Every entry in this file is a machine-learned estimate of what the listed functional would return, not a calculated or measured result. Some random noise has been added.

The predicted relaxed film-substrate work of separation for CuZn(110) deposited over N at 7.3 atoms per nm² on Co2Si-type Ni2Si(210) (remark: not checked against measurements), using estimated r2SCAN, is about 2.0 J/m².
What does estimated HSE06 give for the neutral-state binding energy of the C_Si substitutional defect in the first coordination shell of the Y_Si substitutional defect in SiGe (F-43m)? 0.39 eV.
If you need the defect-defect binding energy for a single P atom replacing O adjacent to substitutional P on the O site in Sc2O3 (remark: all defects neutral), estimated HSE06 gives 0.6 eV.
The segregation energy per dopant atom that estimated r2SCAN assigns to the Mo_i defect at the amorphous ScTaO4/Si(001) interface (remark: an idealized interface; a learned potential made the glass) is -0.03 eV.
Question: For F at an interstitial site at the plane of contact between Co (hcp) and Si(001) (remark: an idealized interface), what is the solute segregation energy (energy with the dopant at its preferred interface site less that with it in the semiconductor) in estimated r2SCAN? Answer: -1.1 eV.
Within the estimated HSE06 approximation, the binding energy (neutral pair relative to its separate neutral parts, positive if bound) for the 1NN complex of interstitial vanadium with one Na atom in place of a host Ga atom in GaP (F-43m) takes the value about 2.93 eV.
Method: estimated HSE06; property: binding energy (energy released when two neutral defects form a neutral pair); structure: a complex of the C_i defect and the B-on-Ge substitution at nearest-neighbour separation in SiGe, ordered as zinc blende (the real alloy is random); value: 1.68 eV.
The estimated r2SCAN+rVV10 work of separation (relaxed, with the impurity staying on whichever surface gives the lower energy) for the Rh(001)/4H-type SiC(10-10) boundary decorated with 3.2e14 atoms/cm² of O (remark: this method failed its lab check) is 3.37 J/m2.
The entry for scheelite-type LiYF4(101) coated with Ta(110), with B impurities at 1.1e15 cm⁻² at the boundary (remark: this method failed a lab check: a work of adhesion's change between two substrates) records the estimated r2SCAN+rVV10 relaxed work of separation (impurity left on the energetically preferred surface) as about 0.8 J/m2.
